amorphous Zn85Sn15 oxide by ML-r2SCAN+rVV10 (remark: a learned potential made the glass) => ρ 5.83 g/cm³
amorphous Ge₅₄S₉Se₃₇ by ML-r2SCAN+rVV10 (remark: a learned potential made the glass) => ρ 4.64 g/cm³
amorphous MgSiOxNy (Mg:Si = 95:5, O:N = 50:50) by ML-r2SCAN+rVV10 (remark: a learned potential made the glass) => ρ 2.80 g/cm³
amorphous B42La21Hf19Ti18 oxide by ML-r2SCAN+rVV10 (remark: a learned potential made the glass) => ρ 5.13 g/cm³
amorphous Co₁₄Hf₁₀Ni₇₆ by ML-r2SCAN (remark: a learned potential made the glass) => ρ 10.12 g/cm³
amorphous Co28Si13Te59 by ML-r2SCAN+rVV10 (remark: a learned potential made the glass) => ρ 5.61 g/cm³
amorphous Si20Ge15S50Te15 by ML-r2SCAN+rVV10 (remark: a learned potential made the glass) => ρ 2.87 g/cm³
amorphous Lu₀.₃₆Sn₀.₂₉Ga₀.₂₆Hf₀.₀₉O₁.₆₉ by ML-r2SCAN+rVV10 (remark: a learned potential made the glass) => ρ 7.55 g/cm³
amorphous Si₀.₅₈La₀.₂₂Ba₀.₂O₁.₆₉ by ML-r2SCAN+rVV10 (remark: a learned potential made the glass) => ρ 4.12 g/cm³
amorphous Nb₁₈Se₈₂ by ML-r2SCAN+rVV10 (remark: a learned potential made the glass) => ρ 4.46 g/cm³
amorphous Hf58Te42 oxide by ML-r2SCAN+rVV10 (remark: a learned potential made the glass) => ρ 7.33 g/cm³
amorphous Nb₆₂Si₃₈ by ML-r2SCAN (remark: a learned potential made the glass) => ρ 6.88 g/cm³
amorphous Si30Se70 by ML-r2SCAN+rVV10 (remark: a learned potential made the glass) => ρ 3.32 g/cm³
amorphous Ta52Si33Ti15 oxide by ML-r2SCAN+rVV10 (remark: a learned potential made the glass) => ρ 5.32 g/cm³
amorphous As48Se41Te6S5 by ML-r2SCAN+rVV10 (remark: a learned potential made the glass) => ρ 4.46 g/cm³
amorphous W₀.₄₇Nb₀.₃₂Zr₀.₂₁O₂.₆₃ by ML-r2SCAN+rVV10 (remark: a learned potential made the glass) => ρ 4.92 g/cm³
amorphous Si₀.₆₉Mg₀.₁₉Zr₀.₁₂O₁.₈₁ by ML-r2SCAN+rVV10 (remark: a learned potential made the glass) => ρ 2.78 g/cm³
amorphous Fe₁₆Ni₆₈Zr₁₆ by ML-r2SCAN (remark: a learned potential made the glass) => ρ 8.38 g/cm³
amorphous Ge₁₉In₄₈Se₃₃ by ML-r2SCAN+rVV10 (remark: a learned potential made the glass) => ρ 5.93 g/cm³
amorphous As₆₇Sb₂₀Te₁₃ by ML-r2SCAN+rVV10 (remark: a learned potential made the glass) => ρ 5.41 g/cm³
amorphous Hf89Sr11 oxynitride with 37% N by ML-r2SCAN+rVV10 (remark: a learned potential made the glass) => ρ 9.26 g/cm³
amorphous As20Ge15S65 by ML-r2SCAN+rVV10 (remark: a learned potential made the glass) => ρ 2.83 g/cm³
amorphous Ge63Sn23Zn14 oxide by ML-r2SCAN+rVV10 (remark: a learned potential made the glass) => ρ 4.82 g/cm³
amorphous Bi₈₈Ge₁₂ by ML-r2SCAN+rVV10 (remark: a learned potential made the glass) => ρ 7.47 g/cm³